A fitted model's guesses for real and hypothetical materials (not first-principles results).

At the ML-r2SCAN + spin-orbit coupling level, K2SnTe3Se9O3 [C2/c] shows a linear spin-splitting coefficient for holes of 0.0000 eV Å. According to ML-r2SCAN + spin-orbit coupling, NaLi2BiCl6 [R-3] has a linear spin-splitting coefficient for holes of 0.0000 eV Å. At the ML-r2SCAN + spin-orbit coupling level, C12H17NO5S [P-1] shows a linear spin-splitting coefficient for holes of 0.0000 eV Å. At the ML-r2SCAN + spin-orbit coupling level, Sr3ZnPb2O8 [P-3m1] shows a linear spin-splitting coefficient for holes of 0.0000 eV Å. At the ML-r2SCAN + spin-orbit coupling level, Cr2W2O9 [C2/c] shows a linear spin-splitting coefficient for holes of 0.0000 eV Å. According to ML-r2SCAN + spin-orbit coupling, MgGeCS2N2 [P-43m] has a linear spin-splitting coefficient for holes of 0.0305 eV Å. At the ML-r2SCAN + spin-orbit coupling level, LiBaCoF6 [P-31c] shows a linear spin-splitting coefficient for holes of 0.0000 eV Å. According to ML-r2SCAN + spin-orbit coupling, Ba2SnS4 [P2_1/m] has a linear spin-splitting coefficient for holes of 0.0000 eV Å. At the ML-r2SCAN + spin-orbit coupling level, HfFeIrAl [F-43m] shows a linear spin-splitting coefficient for holes of 0.2477 eV Å. At the ML-r2SCAN + spin-orbit coupling level, BaSiN2 [P21/c] shows a linear spin-splitting coefficient for holes of 0.0000 eV Å. At the ML-r2SCAN + spin-orbit coupling level, CsK2TbCdH8 [P-1] shows a linear spin-splitting coefficient for holes of 0.0000 eV Å. At the ML-r2SCAN + spin-orbit coupling level, Ba3In2Sb4 [C2/c] shows a linear spin-splitting coefficient for holes of 0.0000 eV Å.